Machine-learning estimates, not calculations

* hexagonal AlN(101̄0)/half-Heusler NdPdBi(100) stack: ML-estimated r²SCAN+rVV10 work of separation 1.63 J/m²
* L21 Co₂FeAl(110)/hexagonal NbAu₂(112̄0) stack: ML-estimated r²SCAN+rVV10 work of separation 4.23 J/m²
* fcc Al(111)/cubic Si(111) stack: ML-estimated r²SCAN+rVV10 (remark: this method failed a lab check: work of separation) work of separation 2.12 J/m²
* Fm-3m La(111) on Cmcm Zr3AlN(001): ML-estimated r²SCAN+rVV10 work of separation 2.39 J/m²
* cubic C(110)/cubic RbI(110) stack: ML-estimated r²SCAN+rVV10 work of separation 0.36 J/m²
* orthorhombic W₂C(101)/AlB2-type ThNi₂(101̄0) stack: ML-estimated r²SCAN+rVV10 work of separation 5.16 J/m²
* P4/mmm TaRu(101) on F-43m InSb(100): ML-estimated r²SCAN+rVV10 (remark: this method failed a lab check: work of separation) work of separation 2.26 J/m²
* fcc Pt(110)/tetragonal Nb₅Te₄(110) stack: ML-estimated r²SCAN+rVV10 work of separation 2.48 J/m²
* orthorhombic CsS(010)/orthorhombic Ag₂SiO₃(010) stack: ML-estimated r²SCAN+rVV10 work of separation 0.99 J/m²
* P21212 Pd7Se4(110) on Pnma SrCO3(001): ML-estimated r²SCAN+rVV10 (remark: this method failed a lab check: work of separation) work of separation 0.73 J/m²
* Fm-3m Co(110) on F-43m HoNiSb(110): ML-estimated r²SCAN+rVV10 (remark: this method failed a lab check: work of separation) work of separation 3.04 J/m²
* La(111)/TaN-ended ε-TaN-type TaN(0001): ML-estimated r²SCAN+rVV10 (remark: this method has passed no lab check, and failed one on pairs that react) work of separation 3.45 J/m²
* hexagonal Ti₂GaC(0001)/kagome CoSn(0001) stack: ML-estimated r²SCAN+rVV10 work of separation 4.93 J/m²
* hexagonal Tm(101̄0)/orthorhombic MoP₂(010) stack: ML-estimated r²SCAN+rVV10 work of separation 3.47 J/m²
* tetragonal Mo₅Si₃(110)/cubic NiAl(110) stack: ML-estimated r²SCAN+rVV10 work of separation 3.52 J/m²
* Fm-3m TiN(100) on Cmcm CaPtO3(001): ML-estimated r²SCAN+rVV10 (remark: this method failed a lab check: work of separation) work of separation 1.99 J/m²
* orthorhombic SrCO₃(001)/tetragonal CuGaS₂(101) stack: ML-estimated r²SCAN+rVV10 work of separation 0.48 J/m²
* P21/m TaSe3(10-1) on Cmm2 V2MoO8(010): ML-estimated r²SCAN+rVV10 (remark: this method failed a lab check: work of separation) work of separation 0.24 J/m²
* cubic SrCl₂(111)/zinc-blende ZnTe(111)A stack: ML-estimated r²SCAN+rVV10 work of separation 0.49 J/m²
* α-Pt₂Si(112)/cubic Ag₃PO₄(100) stack: ML-estimated r²SCAN+rVV10 (remark: this method failed a lab check: work of separation) work of separation 1.69 J/m²
* γ′-Cu₃Al(001)/rhombohedral RbDyS₂(101̄1) stack: ML-estimated r²SCAN+rVV10 (remark: this method failed a lab check: work of separation) work of separation 0.87 J/m²
* I4/mmm TaNi2(001) on P63/mmc Ti2GaC(0001): ML-estimated r²SCAN+rVV10 work of separation 4.94 J/m²
* cubic NaBr(110)/cubic SrS(100) stack: ML-estimated r²SCAN+rVV10 work of separation 0.4 J/m²
* fcc Pd(100)/rhombohedral TlSbTe₂(011̄2) stack: ML-estimated r²SCAN+rVV10 (remark: this method failed a lab check: work of separation) work of separation 2.53 J/m²
* tetragonal K₂PdCl₄(201)/cubic BaZrO₃(110) stack: ML-estimated r²SCAN+rVV10 work of separation 0.45 J/m²
* I4/mcm W5Si3(110) on P63/mmc Na3P(0001): ML-estimated r²SCAN+rVV10 (remark: this method failed a lab check: work of separation) work of separation 1.22 J/m²
* Fm-3m HfB12(111) on Fddd RuAl2(001): ML-estimated r²SCAN+rVV10 (remark: this method failed a lab check: work of separation) work of separation 4.27 J/m²
* cubic AlAs(110)/orthorhombic Sc₂Se₃(001) stack: ML-estimated r²SCAN+rVV10 work of separation 1.24 J/m²
* Pm-3m HfRu(110) on P21/m ZrSe3(101): ML-estimated r²SCAN+rVV10 (remark: this method failed a lab check: work of separation) work of separation 2.5 J/m²
* cubic SrTiO₃(100)/orthorhombic ThSe₂(100) stack: ML-estimated r²SCAN+rVV10 work of separation 0.43 J/m²
* cubic K₂Se(111)/orthorhombic MoO₃(100) stack: ML-estimated r²SCAN+rVV10 work of separation 0.44 J/m²
* fcc Co(111)/C15 LuIr₂(111) stack: ML-estimated r²SCAN+rVV10 work of separation 3.81 J/m²